Estimated by a model fitted to DFT

With ML-r2SCAN+rVV10, we obtain for cubic HgF2 (100) deposited on rhombohedral NaN3 (01-12) a work of separation of 0.71 J/m². Calculations on C2/c Pd5B2(100) on Pmmn RuB2(110) with ML-r2SCAN+rVV10 yield a work of separation of 3.5 J/m². Calculations on cubic ScRh3 (100) deposited on tetragonal CuInS2 (110) with ML-r2SCAN+rVV10 (remark: this method failed a lab check: work of separation) yield a work of separation of 2.51 J/m². Calculations on monoclinic TaSb2 (20-1) deposited on orthorhombic Cu2SnTe3 (010) with ML-r2SCAN+rVV10 yield a work of separation of 0.65 J/m². Calculations on orthorhombic RuB2 (100) deposited on tetragonal Gd2BiO2 (001) with ML-r2SCAN+rVV10 yield a work of separation of 2.91 J/m². Calculations on cubic Pb (100) deposited on hexagonal WN (0001) with ML-r2SCAN+rVV10 yield a work of separation of 2.76 J/m². Calculations on Fm-3m CaS(100) on P-3m1 Nd2O2S(0001) with ML-r2SCAN+rVV10 yield a work of separation of 0.62 J/m². Calculations on cubic BP (110) deposited on rhombohedral KLaO2 (10-14) with ML-r2SCAN+rVV10 yield a work of separation of 0.61 J/m². With ML-r2SCAN+rVV10, we obtain for cubic Sc4C3 (110) deposited on cubic Lu2Sn2O7 (110) a work of separation of 2.98 J/m². With ML-r2SCAN+rVV10, we obtain for monoclinic LaTaO4 (100) deposited on cubic KF (100) a work of separation of 0.84 J/m². With ML-r2SCAN+rVV10, we obtain for CuAu(101) on TaN(11−20) (ε-TaN structure) (remark: this method has passed no lab check, and failed one on pairs that react) a work of separation of 1.57 J/m². Calculations on tetragonal TiAl (110) deposited on tetragonal Zr2Ni (101) with ML-r2SCAN+rVV10 yield a work of separation of 2.99 J/m². Calculations on cubic V (110) deposited on orthorhombic Sr3SiO (100) with ML-r2SCAN+rVV10 (remark: this method failed a lab check: work of separation) yield a work of separation of 1.51 J/m². Calculations on P4mm BaTiO3(100) on I-4 ZnAl2Se4(100) with ML-r2SCAN+rVV10 yield a work of separation of 0.42 J/m². Calculations on tetragonal PdS (110) deposited on rhombohedral NaScO2 (10-14) with ML-r2SCAN+rVV10 yield a work of separation of 0.51 J/m². Calculations on orthorhombic YF3 (010) deposited on monoclinic As2Se3 (010) with ML-r2SCAN+rVV10 yield a work of separation of 0.26 J/m². Calculations on orthorhombic NiSi (001) deposited on orthorhombic TiSi (210) with ML-r2SCAN+rVV10 yield a work of separation of 3.24 J/m². Calculations on tetragonal TaAs (001) deposited on tetragonal WSi2 (001) with ML-r2SCAN+rVV10 yield a work of separation of 4.58 J/m². With ML-r2SCAN+rVV10, we obtain for P-3m1 Sb2Te(0001) on Fm-3m NdTe(100) a work of separation of 0.72 J/m². With ML-r2SCAN+rVV10, we obtain for cubic CeO2 (110) deposited on cubic CuBr (110) a work of separation of 1.04 J/m². Calculations on tetragonal NbIr (101) deposited on trigonal Li2CeP2 (10-11) with ML-r2SCAN+rVV10 (remark: this method failed a lab check: work of separation) yield a work of separation of 2.43 J/m². With ML-r2SCAN+rVV10, we obtain for cubic DyH2 (110) deposited on TiSi2 (010) (Cmcm) a work of separation of 2.35 J/m². Calculations on cubic Pd (100) deposited on hexagonal BaAg5 (11-21) with ML-r2SCAN+rVV10 yield a work of separation of 2.74 J/m². With ML-r2SCAN+rVV10, we obtain for trigonal Co2AlSi2 (01-11) deposited on hexagonal Er (0001) a work of separation of 3.41 J/m².